Predictions of a model fitted to DFT for known or invented materials:

At the ML-GGA-PBEsol level, ThOs4As10P2 [C2/m] shows a rigidity modulus of 109 GPa. According to ML-r2SCAN+rVV10, MnSiS$_3$ [P2$_1$/c] has a rigidity modulus of 18.1 GPa. According to ML-r²SCAN, Ti$_2$NbAl$_3$ [P$\bar{1}$] has a rigidity modulus of 74 GPa. At the ML-r²SCAN level, Sc$_5$Bi [Cmmm] shows a rigidity modulus of 33.7 GPa.